Formula & Method & Remark & Schottky barrier height for electrons [eV] \\
\hline
ZrNi$_{2}$Si$_{2}$ contact on AlGaSb$_{2}$(110) & ML-r²SCAN with HSE06 band edges & this method failed a lab check & 0.43 \\
AuSn contact on AlN(10$\bar{1}$0) & ML-r²SCAN with HSE06 band edges & this method failed a lab check & 2.72 \\
SrGe contact on GaAs(110) & ML-r²SCAN with HSE06 band edges & this method failed a lab check & 0.51 \\
YGa contact on O-terminated diamond(100) & ML-r²SCAN with HSE06 band edges & this method failed a lab check & 3.88 \\
YGa$_{2}$ contact on Si(100), with interfacial O & ML-r²SCAN with HSE06 band edges & this method failed a lab check & 0.23 \\
Sc$_{5}$Si$_{3}$ contact on ZnTe(001) & ML-r²SCAN with HSE06 band edges & this method failed a lab check & 0.97 \\
MoB contact on O-terminated diamond(111) & ML-r²SCAN with HSE06 band edges & this method failed a lab check & 3.36 \\
Hf$_{3}$Ge$_{2}$ contact on InAlAs$_{2}$(001) & ML-r²SCAN with HSE06 band edges & this method failed a lab check & 0.59 \\
TiIr$_{3}$ contact on GaSb(100) & ML-r²SCAN with HSE06 band edges & this method failed a lab check & 0.48 \\
Co$_{2}$Si contact on Si(111), with interfacial O & ML-r²SCAN with HSE06 band edges & this method failed a lab check & 0.55 \\
Pt$_{2}$Ga$_{3}$ contact on Si(111) & ML-r²SCAN with HSE06 band edges & this method failed a lab check & 0.72 \\
YNi$_{3}$ contact on Si(110) & ML-r²SCAN with HSE06 band edges & this method failed a lab check & 0.42 \\
YSi contact on Ge(100) & ML-r²SCAN with HSE06 band edges & this method failed a lab check & 0.38 \\
HfNi$_{2}$Si$_{2}$ contact on GaN(0001) & ML-r²SCAN with HSE06 band edges & this method failed a lab check & 0.26 \\
HfNi2Ga on c-BN(001) & ML-r²SCAN with HSE06 band edges & this method failed a lab check & 3.04 \\
TaPd$_{3}$ contact on AlSb(001) & ML-r²SCAN with HSE06 band edges & this method failed a lab check & 1.01 \\
Cd contact on ZnO(10$\bar{1}$0) & ML-r²SCAN with HSE06 band edges & this method failed a lab check & 0.08 \\
NbIr$_{3}$ contact on InP(100) & ML-r²SCAN with HSE06 band edges & this method failed a lab check & 0.41 \\
NbCrN contact on Ge(110) & ML-r²SCAN with HSE06 band edges & this method failed a lab check & 0.54 \\
NbCrN contact on AlN(10$\bar{1}$0) & ML-r²SCAN with HSE06 band edges & this method failed a lab check & 2.77 \\
Zr2Ni on diamond(111) & ML-r²SCAN with HSE06 band edges & this method failed a lab check & 4.07 \\
CoGa3 on Si(001), with segregated H & ML-r²SCAN with HSE06 band edges & this method failed a lab check & 0.49 \\
NbCr2 on β-Ga2O3(001) & ML-r²SCAN with HSE06 band edges & this method failed a lab check & 0.15 \\
LaPd$_{5}$ contact on α-Ga$_{2}$O$_{3}$(11$\bar{2}$0) & ML-r²SCAN with HSE06 band edges & this method failed a lab check & 0.90 \\